Estimated by a model fitted to DFT

Formula  Symmetry  System  Functional  Result
4H-SiC  -  interstitial Ca in the +2 charge state  surrogate r2SCAN  migration barrier 2.31 eV
ZrO2  -  Mn in interstitial configuration with charge +1, tetragonal  ML-estimated r2SCAN  diffusion barrier 1.96 eV
CaF2  Fm-3m  Y hopping via vacancies, fluorite-type, on Ca's site, paired with a vacancy of Ca, charge -1  ML-predicted r2SCAN  migration barrier 2.64 eV
Y2O3  -  vacancy-mediated Mn_Y (V_Y partner) carrying total charge +1, bixbyite  ML-predicted r2SCAN  energy barrier for diffusion (excluding formation) 2.74 eV